ML-r2SCAN+rVV10 predicts that orthorhombic KLa2AgS4 in Cmcm has a bulk modulus B of 48.8 GPa.
ML-r²SCAN gives the tetragonal Pb2CuTiO3S(100) surface in P4/nmm (from the bulk band edges) an ionisation energy of 3.99 eV.